Neural-network predictions for known or invented materials:

ML-RPBE run on (1 0 0) MgNi7V10 surface (C2/m, no. 12) finished: Ead of H using RPBE = -0.8 eV
ML-DFT-r2SCAN run on (1 1 1) Bi2O2Pd3 surface (I213, no. 199) finished: Cl adsorption energy (r2SCAN) = -1.1 eV
an ML model of the study of adsorption in HSE06 (starting from r²SCAN's structures) run on Lu4Zr3O12 (P-1), (01-1) surface finished: HSE06 ΔE_ads(F) = 1.2 eV
an ML model of the study of adsorption in HSE06+D4 (starting from r²SCAN's structures) run on (2 1 0) PdSn surface (P213, no. 198) finished: HSE06+D4 adsorption energy of hydrogen = -0.1 eV
ML-RPBE run on (10-14) C2TiY surface (R-3m, no. 166) finished: RPBE adsorption energy of CO = -1.8 eV
ML-RPBE run on (1 0 1) Al7CaSc5 surface (Imm2, no. 44) finished: Ead of H using RPBE = -0.7 eV
ML-RPBE run on Ti4TeSe6S (P2/m), (103) surface finished: RPBE adsorption energy of OH = -0.1 eV
ML-DFT-r2SCAN run on (0 0 1) In5O15Si3Ti surface (P-1, no. 2) finished: O adsorption energy (r2SCAN) = 0.8 eV
ML-DFT-r2SCAN run on (0 2 3) BaO5Sc3 surface (Cmcm, no. 63) finished: E_ads of CH3 (r2SCAN) = -0.3 eV
ML-DFT-r2SCAN run on (0 1 0) IrO6RhSr2 surface (P21/c, no. 14) finished: F adsorption energy (r2SCAN) = -0.8 eV
ML-DFT-r2SCAN run on (1 1 0) Al8Fe4Ti surface (I4/mmm, no. 139) finished: C adsorption energy (r2SCAN) = 1.9 eV
an ML model of the study of adsorption in HSE06 (starting from r²SCAN's structures) run on NaIrIO6 (P312), (11-20) surface finished: HSE06 ΔE_ads(H) = -1.8 eV